Estimated by a model fitted to DFT

surrogate r2SCAN+rVV10 predicts that a film of TiAl₃(001) on Sb₂S₃(100) (remark: this method failed a lab check: work of separation) has a work of separation per unit area of 2.02 J/m^2.

surrogate r2SCAN+rVV10 gives a film of ThN(111) on AlSb(100) (remark: this method failed a lab check: work of separation) a work of separation per unit area of 2.2 J/m^2.

surrogate r2SCAN+rVV10 predicts that a film of BaSnO₃(110) on Na₂S₅(110) has a work of separation per unit area of 0.81 J/m^2.

surrogate r2SCAN+rVV10 gives a film of Na(100) on BaNbO₃(111) a work of separation per unit area of 0.86 J/m^2.